Neural-network predictions for possibly hypothetical materials (not simulated directly).

Crystal  Symmetry  System  Theory  Remark  Result
Lu2SiO4S  Pbcm  neutral O vacancy, O-rich  ML-r²SCAN  -  energy of formation 6.14 eV
orthorhombic TiSi(210)/orthorhombic SrZnO2(001) junction  -  -  ML-r2SCAN+rVV10  this method failed a lab check  work of separation W_sep 1.75 J/m2
BrI5Rb3Tl3  No. 44  -  ML-r2SCAN+rVV10  -  effective mass of electrons 0.52 mₑ
P63/mcm Ti5Si3(10-10) on R-3m RbLaS2(0001)  -  -  ML-r2SCAN+rVV10 with HSE06 band edges  this method failed a lab check  electron barrier height 2.58 eV
AlBa3F9  No. 62  Ti_{Al} center  ML-r2SCAN with HSE06 band edges  further charges may be stable  acceptor level (0/-1) above Ev 7.15 eV
ordered Rb1.5Na0.5TeO3  No. 164  C_{O} center  ML-r2SCAN with HSE06 band edges  further charges may be stable  acceptor level (0/-1) above Ev 3.63 eV
stannite BeCu2S4Sn  -  Sn_{Be} center  ML-r2SCAN with HSE06 band edges  further charges may be stable  donor level (+1/0) above Ev 0.73 eV
Ge51As23Se26 glass  -  -  ML-r2SCAN+rVV10  a learned potential made the glass  energy of formation 0.01 eV atom⁻¹
body-centered tetragonal In(101)/cubic Mo3Ga(110) junction  -  -  ML-r2SCAN+rVV10  this method failed a lab check  work of separation W_sep 3.41 J/m2
LiUO2(PO4)·4H2O  No. 85  -  ML-r2SCAN+D4  -  ΔHf -1.82 eV atom⁻¹
49.3Ta2O5-50.7TiO2 glass (mol%)  -  -  ML-r2SCAN+rVV10  a learned potential made the glass  modulus of elasticity in tension 98 GPa
amorphous Si79Al14Ti7 oxide  -  -  ML-r²SCAN  a learned potential made the glass  ΔEf -2.95 eV atom⁻¹
film of Ta3Sb on a-Al2O3  -  -  ML-r²SCAN  a learned potential made the glass  ideal work of separation with unrelaxed surfaces 0.72 J/m2
Nb6Zr  No. 148  (70-71) surface  ML-r²SCAN  -  surface energy γ 2.19 J/m2
Cu6O23Se3TiZr3  No. 121  -  ML-r²SCAN  -  isotopically pure average lattice thermal conductivity at 300 K (r2SCAN, BTE) 2.90 W/m-K
As2BaCuO7  No. 2  (010) surface, from the bulk band edges  ML-HSE  -  E_vac − E_VBM 8.01 eV
P63/m Si3N4(11-20) on P-31m SrSb2O6(11-20), fit 2  -  -  ML-r2SCAN+rVV10 with HSE06 band edges  -  valence band offset Ev(Si3N4) − Ev(SrSb2O6) 1.94 eV
InN2Y  No. 166  -  ML-r²SCAN  without LO-TO splitting  maximum zone-center phonon frequency (no LO-TO splitting) 536 1/cm
C8Ca7F36Zn7  No. 15  -  ML-r²SCAN  without LO-TO splitting  maximum zone-center phonon frequency (no LO-TO splitting) 1510 1/cm
Ni  Fm-3m  dilute Zn solute  ML-r²SCAN  -  ΔH_sol (elemental solute reference) -0.38 eV
delafossite PtCoO2(0001)/hexagonal MgTe(11-20) interface  -  -  ML-r2SCAN+rVV10 with HSE06 band edges  this method failed a lab check  electron barrier height 1.36 eV
ordered Ga0.2Al0.8Sb  No. 44  Mg_{Al} center  ML-HSE  further charges may be stable  acceptor level (0/-1) above Ev 0.02 eV
As40Ge15Se45 glass  -  -  ML-r2SCAN+rVV10  a learned potential made the glass  modulus of elasticity in tension 18.9 GPa
NbSn2Ti5  No. 115  neutral V_{Nb} center, niobium-rich environment  ML-r²SCAN  -  energy of formation 1.52 eV